Provenance: each value below was estimated by a machine-learned model emulating the named method, and none was calculated or measured. Some random noise has been added.

Our ML-predicted r2SCAN estimate of the work of separation after relaxation for W(110)/andalusite-type Al2SiO5(001) with 4.9e14 atoms/cm² of O between film and substrate (remark: not checked against measurements) is 1.08 J/m2.
We consider Pt(001) on PtCoO2(01-12) (delafossite structure) with O at 0.56 monolayer coverage trapped beneath the film (remark: not checked against measurements), for which the ML-predicted r2SCAN relaxed work of separation (cost per unit area of detaching the film, with the impurity on the more favourable face) is 1.8 J/m2.
Density functional theory with ML-predicted HSE06 puts the defect-pair binding energy (all species neutral, positive for attraction) for a complex of substitutional Br on the Si site and a single Ga atom replacing Si at nearest-neighbour separation in silicon at about 2.4 eV.
Here the binding energy (cost of moving the two defects far apart, all species neutral) for one H atom in place of a host O atom and the vanadium interstitial in adjacent positions in the Y2O3 lattice is given by ML-predicted HSE06 as about 2.0 eV.
ML-predicted HSE06 pair stabilization energy (energy saved by combining two neutral defects into a neutral complex) for substitutional Ru on the Ti site in the first coordination shell of interstitial Ta in anatase TiO2: 3.70 eV.
ML-predicted HSE06 puts the defect-pair binding energy for the first-neighbour pair formed by the Cr interstitial and substitutional Sr on the Si site in SiGe (remark: all defects neutral) at about 2.5 eV.
For the best-site segregation energy of a substitutional S atom placed at the Er5Si3 (Mn5Si3 type)-on-Si(111) interface (remark: an idealized interface), ML-predicted r2SCAN yields -4.73 eV.
The table lists the ML-predicted r2SCAN best-site segregation energy (interface minus semiconductor interior) for interstitial Al at an interface site in the Mo2N (relaxed from COD 1541975)/Ge(001) stack (remark: an idealized interface) as -1.68 eV.
The value we adopt for the ML-predicted HSE06 binding energy of the added interstitial of the complex formed when interstitial S joins a vacancy whose nearest neighbours include four Bi in silicon (remark: all defects neutral) is 0.27 eV.
This section concerns the nearest-neighbour configuration of La substituting for Ge and Nb occupying one Si site in SiGe, whose binding energy (energy released when two neutral defects form a neutral pair) in ML-predicted HSE06 is 3.51 eV.
Within ML-predicted HSE06, the binding energy (energy released when two neutral defects form a neutral pair) for a pair of adjacent defects in Ge comprising one Ru atom in an interstitial position and the Zn_i defect comes to 1.0 eV.
The interface segregation energy (referenced to the dopant inside the semiconductor, negative if the best interface site attracts it) obtained with ML-predicted r2SCAN for one F atom in an interstitial position at the buried interface of AuGa-covered Ge(110) (remark: an idealized interface) is -1.5 eV.
Here the binding energy for O at an interstitial site paired with N occupying one C site at nearest-neighbour distance in SiC (P63mc) (remark: all defects neutral) is given by ML-predicted HSE06 as 2.7 eV.
